A fitted model's guesses for materials that may not exist (not first-principles results):

| Compound | Symmetry | Method | Remark | Result |
|---|---|---|---|---|
| a-Mg0.47Ti0.43Si0.1O1.53 | - | ML-HSE06 hybrid DFT | a learned potential made the glass | predicted bandgap with tail states 4.3 eV |
| BiMnO3 | Pc | ML-r2SCAN+U | without LO-TO splitting | top zone-centre optical mode 593 1/cm |
| Ti3Pt5/In2AsP(110) interface | - | ML-r2SCAN meta-GGA | - | interfacial energy 0.8 J/m² |
| Pnma Ir2Si(100) on P-4m2 Ga2AsP(100) [zincblende (110)], fit 4 | - | ML-r2SCAN+rVV10 with HSE06 band edges | this method failed a lab check | n-type barrier height 1.1 eV |
| a-Si0.96Sc0.04O1.98 | - | ML-r2SCAN+rVV10 | a learned potential made the glass | volumetric mass density 2.3 g/cm^3 |
| trigonal CsRb2Sb2Cl9 | P-3m1 | ML-r2SCAN+rVV10 | - | m_h* 0.9 m0 |
| CaSnO3(0001) [R-3]/CaSc2O4(100) [Pnma] | - | ML-r2SCAN+rVV10 with HSE06 band edges | - | band offset VBM(CaSnO3) − VBM(CaSc2O4) -1.1 eV |
| film of NiGe(001) [Pnma] on Ba2ZrS4(001) [I4/mmm] | - | ML-r2SCAN+rVV10 with HSE06 band edges | this method failed a lab check | n-type barrier height -0.6 eV |
| monoclinic Y2Pd2Cu | C2/m | ML-r2SCAN meta-GGA | - | bulk resistivity at room temperature 30 uOhm cm |
| amorphous Si73Mg27 oxynitride with 42% N | - | ML-r2SCAN+rVV10 | a learned potential made the glass | volumetric mass density 2.8 g/cm^3 |
| (120)-oriented tetragonal Ti5Al4Si surface | P4/m | ML-r2SCAN meta-GGA | - | vacuum work function 4.2 eV |
| CeAl2GaSi3O11 | P21/c | ML-r2SCAN meta-GGA | - | predicted bandgap 1.1 eV |
| OsB2/4H-SiC(0001) interface | - | ML-r2SCAN with HSE06 band edges | this method failed a lab check | n-type barrier height 1.7 eV |
| single-layer GaSe in contact with Y(10-10) | - | ML-r2SCAN+rVV10 | - | unrelaxed work of adhesion 5.5 J/m² |
| triclinic B10H11S3O5 | P-1 | ML-r2SCAN+rVV10 | - | m_h* 7 m0 |
| Sr3TeO6 | P21/c | ML-r2SCAN meta-GGA | - | electron band mass 0.5 m0 |